A fitted model's guesses for possibly hypothetical materials (not simulated directly)

crystal; symmetry; case; functional; energy to exchange two nearby atoms [eV]
Ba1 Ge2 Ir1; No. 71; Ge/Ir site exchange, charge: 0; ML-r2SCAN; 1.73
Co1 Ga2 Ge1 Ni2; No. 19; Co/Ge site exchange, charge: 0; ML-r2SCAN; 1.44
Ni2 Sc2 Sn1; No. 127; Ni/Sn site exchange, charge: 0; ML-r2SCAN+rVV10; 1.70
C3H4Cl2N4O4; No. 9; H/C site exchange, charge: 0; ML-r2SCAN; 0.75
InGaS3; P-31m; In and Ga on each other's sites, charge: 0; ML-r2SCAN+rVV10; 0.69
ZnSe2; Pa-3; Se and Zn on each other's sites, charge: 0; ML-r2SCAN; 3.04
B1 Ge1 La1 O5; No. 2; B/Ge site exchange, charge: 0; ML-r2SCAN; 1.27
RbGe3AsO9; P-6c2; Ge and As on each other's sites, charge: 0; ML-r2SCAN; 0.73